Estimated by a model fitted to DFT

| Formula | Theory | Remark | Work of separation W_sep [J/m²] |
|---|---|---|---|
| InAs(110)/NdN(100) | ML-r²SCAN+rVV10 | - | 0.71 |
| Ta2C(01-11)/Cu3Au(110) | ML-r²SCAN+rVV10 | - | 3.16 |
| BiTaO4(110)/SrZnO2(101) | ML-r²SCAN+rVV10 | - | 1.25 |
| hexagonal C(0001)/FeAl3Si2(110) | ML-r²SCAN+rVV10 | - | 0.26 |
| Zr2InN(0001)/TiRe(110) | ML-r²SCAN+rVV10 | - | 4.67 |
| Fe(110)/trigonal La2O3(01-11) | ML-r²SCAN+rVV10 | this method failed a lab check: work of separation | 1.43 |
| AlP(110)/MgB7(001) | ML-r²SCAN+rVV10 | - | 2.08 |
| YGe(010)/Cu3Sn(100) | ML-r²SCAN+rVV10 | - | 1.95 |
| I41md NbAs(001) on P-3m1 PtTe2(0001) | ML-r²SCAN+rVV10 | - | 2.37 |
| SrRuO3(010)/LaNi2(100) | ML-r²SCAN+rVV10 | - | 3.95 |
| Sr2NBr(10-14)/Li2O(111) | ML-r²SCAN+rVV10 | - | 0.44 |
| BaZnOS(010)/Y2SiO5(11-1) | ML-r²SCAN+rVV10 | - | 0.7 |
| AuZn(110)/GdVO4(100) | ML-r²SCAN+rVV10 | this method failed a lab check: work of separation | 0.67 |
| CuBSe2(110)/cubic C(100) | ML-r²SCAN+rVV10 | - | 3.38 |
| K2PtCl6(100)/SrF2(111) | ML-r²SCAN+rVV10 | - | 0.16 |
| RuO2(100)/WSi2(110) | ML-r²SCAN+rVV10 | - | 2.99 |
| YH2(110)/NiSb(10-11) | ML-r²SCAN+rVV10 | - | 2.32 |
| P-3m1 Ti2O(0001) on R-3m Bi4Se3(0001) | ML-r²SCAN+rVV10 | - | 2.85 |
| Cu2SiS3(010)/cubic CuI(110) | ML-r²SCAN+rVV10 | - | 0.22 |
| Ni2Ge(100)/Sr3BiN(100) | ML-r²SCAN+rVV10 | this method failed a lab check: work of separation | 1.55 |
| Ti3AlN(111)/Ba2BiSbO6(10-11) | ML-r²SCAN+rVV10 | this method failed a lab check: work of separation | 2.85 |
| Sb2Te(0001)/NbSb2(20-1) | ML-r²SCAN+rVV10 | - | 0.54 |
| P63/mmc Cr2AlC(10-10) on C2/m Ni3Sn4(001) | ML-r²SCAN+rVV10 | - | 1.78 |
| Os(10-10)/Nb3Se4(11-20) | ML-r²SCAN+rVV10 | - | 2.15 |